Surrogate-model predictions

At the surrogate hybrid DFT (HSE06) level, Ca on Hf's site next to interstitial Ni in monoclinic HfO2 (P21/c) shows a pair binding energy (Ca_Hf[0] + Ni_i[+2] -> (Ca_Hf–Ni_i)[+2], positive if bound) of 1.02 eV.